crystal & space group & method & remark & result \\
\hline
Ca7HfN6 & Pbcn & ML-r2SCAN meta-GGA & - & effective mass of a hole (m*_h) 5.9 m₀ \\
non-crystalline ZrP (atomic ratio Zr:P = 15:85) & - & ML-r2SCAN+rVV10 & a learned potential made the glass & per-atom formation energy -0.38 eV per atom \\